Estimated by a model fitted to DFT

formula & space group & system & functional & remark & result \\
\hline
β-Ga$_2$O$_3$ & - & $\mathrm{O_{i}}$-$\mathrm{Se_{O}}$ pair & estimated HSE06 & shallow levels aren't counted & charge-state transition level (+4/+2) referenced to the VBM 0.88 eV \\
CuAu-type GaInAs$_2$ & - & $\mathrm{Fe_{i}}$-$\mathrm{Zn_{Ga}}$ pair, ordered alloy structure & surrogate HSE06 & shallow levels aren't counted & charge-state transition level (+1/0) referenced to the VBM 0.02 eV \\
rutile TiO$_2$ & P4$_2$/mnm, #136 & $\mathrm{Mo_{i}}$ diffusion, charge state +6 & ML-estimated r²SCAN & - & migration barrier 1.31 eV \\
zircon-type ZrSiO$_4$ & I4$_1$/amd, #141 & $\mathrm{Ga_{i}}$ diffusion, charge state +3 & ML-r²SCAN & - & migration barrier 0.3 eV \\
wurtzite ZnO & - & complex formed by vanadium in an interstitial position and aluminum at the zinc position & ML-estimated HSE06 & shallow levels aren't counted & charge-state transition level (+4/+3) under the CBM 1.73 eV \\
2H-WS$_2$ & - & $\mathrm{H_{i}}$-$\mathrm{Fe_{i}}$ pair & ML-estimated HSE06 & shallow levels aren't counted & charge-state transition level (+1/0) referenced to the VBM 1.06 eV \\
HfO2 & P21/c & Fe migration by the interstitial mechanism, monoclinic, charge +1 & ML-r²SCAN & - & migration barrier 2.86 eV \\
hexagonal GaN & - & $\mathrm{Zn_{Ga}}$-$\mathrm{Mo_{Ga}}$ pair & ML-estimated HSE06 & shallow levels aren't counted & charge-state transition level (0/-1) under the CBM 0.22 eV \\
4H-SiC & P63mc & Mg on Si's site next to Ni on Si's site & surrogate HSE06 & shallow levels aren't counted & charge-state transition level (+1/0) referenced to the VBM 0.21 eV \\
LaAlO3 & R-3c & Co migration by the interstitial mechanism, rhombohedral, charge 0 & ML-predicted r²SCAN & - & migration barrier 1.49 eV \\
monoclinic ZrO$_2$ & P2$_1$/c, #14 & $\mathrm{Ti_{i}}$ diffusion, charge state +1 & ML-estimated r²SCAN & - & migration barrier 2.73 eV \\
zincblende CdTe & - & $\mathrm{V_{Cd}}$-$\mathrm{Sn_{Cd}}$ pair & surrogate HSE06 & shallow levels aren't counted & charge-state transition level (+2/0) referenced to the VBM 0.11 eV \\
wurtzite AlN & P63mc & Ge on Al's site next to Te on N's site & ML-estimated HSE06 & - & pair binding energy (($\mathrm{Ge_{Al}}$-$\mathrm{Te_{N}}$)$^{-1}$ formed from $\mathrm{Ge_{Al}}^{-1}$ + $\mathrm{Te_{N}}^{0}$, energy released on pairing) 1.53 eV \\
diamond-cubic Si & Fd$\bar{3}$m, #227 & $\mathrm{La_{i}}$ diffusion, charge state +1 & ML-r²SCAN & - & migration barrier 1.42 eV \\
α-quartz GeO$_2$ & - & $\mathrm{S_{O}}$-$\mathrm{La_{Ge}}$ pair & surrogate HSE06 & - & pair binding energy (($\mathrm{La_{Ge}}$-$\mathrm{S_{O}}$)$^{+3}$ formed from $\mathrm{La_{Ge}}^{+1}$ + $\mathrm{S_{O}}^{+2}$, energy released on pairing) 2.92 eV \\
alpha-quartz SiO$_2$ & - & $\mathrm{Li_{Si}}$-$\mathrm{Al_{Si}}$ pair & surrogate HSE06 & - & pair binding energy (($\mathrm{Al_{Si}}$-$\mathrm{Li_{Si}}$)$^{-2}$ formed from $\mathrm{Al_{Si}}^{-1}$ + $\mathrm{Li_{Si}}^{-1}$, energy released on pairing) 0.04 eV \\